Estimates for ideal, clean interfaces

cubic HfRu(111)/cubic Al(110) by ML-predicted r²SCAN+rVV10 => work of separation 4.67 J/m2
hexagonal Zr$_5$Si$_3$(10$\bar{1}$0)/hexagonal Zr(0001) by ML-predicted r²SCAN+rVV10 => work of separation 3.72 J/m2
P63/mmc Zn(0001) on R-3c LaAlO3(0001) by ML-predicted r²SCAN+rVV10 (remark: this method failed a lab check: work of separation) => work of separation 0.71 J/m2
cubic NdMg$_2$(111)/cubic Na(110) by ML-predicted r²SCAN+rVV10 => work of separation 0.92 J/m2
cubic KZnF$_3$(100)/cubic Cu$_3$TaSe$_4$(100) by ML-predicted r²SCAN+rVV10 => work of separation 0.63 J/m2
trigonal Ta$_2$C(0001)/orthorhombic YScO$_3$(100) by ML-predicted r²SCAN+rVV10 (remark: this method failed a lab check: work of separation) => work of separation 2.33 J/m2
Ga(010) on top of MgF$_2$(101) by ML-predicted r²SCAN+rVV10 (remark: this method failed a lab check: a work of adhesion's change between two substrates) => work of separation 0.4 J/m2
Fm-3m Pt(111) on P41212 SiO2(101) by ML-predicted r²SCAN+rVV10 (remark: this method failed a lab check: work of separation) => work of separation 1.75 J/m2
tetragonal MoO$_2$(100)/orthorhombic Al$_4$CO$_4$(010) by ML-predicted r²SCAN+rVV10 (remark: this method failed a lab check: work of separation) => work of separation 1.82 J/m2
cubic TmAu(110)/tetragonal Ti$_5$Te$_4$(100) by ML-predicted r²SCAN+rVV10 => work of separation 1.13 J/m2
W(111) [Im$\bar{3}$m]/rhombohedral NaInS$_2$(10$\bar{1}$4) by ML-predicted r²SCAN+rVV10 (remark: this method failed a lab check: work of separation) => work of separation 2.17 J/m2
P63/mmc BaNiO3(10-10) on P63/mmc BaAgSb(0001) by ML-predicted r²SCAN+rVV10 => work of separation 1.15 J/m2
trigonal Zr$_5$Te$_6$(10$\bar{1}$0)/tetragonal MnPd(110) by ML-predicted r²SCAN+rVV10 => work of separation 1.89 J/m2
Os(0001) on top of LiAlO$_2$(100) by ML-predicted r²SCAN+rVV10 (remark: this method failed a lab check: a work of adhesion's change between two substrates) => work of separation 0.69 J/m2
cubic LaS(100)/orthorhombic InI(010) by ML-predicted r²SCAN+rVV10 (remark: this method failed a lab check: work of separation) => work of separation 0.66 J/m2
hexagonal FeSn(10$\bar{1}$0)/hexagonal ZrNi$_3$(0001) by ML-predicted r²SCAN+rVV10 => work of separation 3.16 J/m2